compound & space group & system & theory & remark & result \\
\hline
Ca2MgMoO6 & I4/m & antisite calcium on the magnesium sublattice & ML-DFT-HSE06 & further charges may be stable & (+/0) thermodynamic transition level above the valence band edge 0.93 eV \\
KTlF4 & I4/mcm & - & ML-DFT-r2SCAN & without LO-TO splitting & highest Γ-point phonon frequency 447 1/cm \\